| formula | symmetry | method | unscreened Drude ħω_p [eV] |
|---|---|---|---|
| Mo2MnGa | I4/mmm | ML-r2SCAN | 3.46 |